Machine-learning estimates for real and hypothetical materials (not first-principles results)

formula & method & remark & result \\
\hline
amorphous GeTeSeS (atomic ratio Ge:Te:Se:S = 25:20:38:17) & ML-r2SCAN+rVV10 & a learned potential made the glass & formation energy -0.14 eV/atom \\
Ga0.5In0.5As/Al0.5625In0.4375As heterojunction on GaAs(001) & ML-HSE06 + SOC & this method failed a lab check & electron barrier from the first layer into the second 0.56 eV \\